Estimated by a model fitted to DFT

* Cu₂HgSiS₄(110) (Pmn2₁) deposited on GaN(10-10) (P6₃mc): estimated r2SCAN+rVV10 separation work 0.75 J/m^2
* P6222 TaGe2(10-10) on P-6m2 ZrTe(11-20): estimated r2SCAN+rVV10 separation work 2.15 J/m^2